| crystal | method | work per unit area to rigidly separate the interface [J m-2] |
|---|---|---|
| single-layer GaSe on a Td-WTe2 electrode | ML-r2SCAN+rVV10 | 0.23 |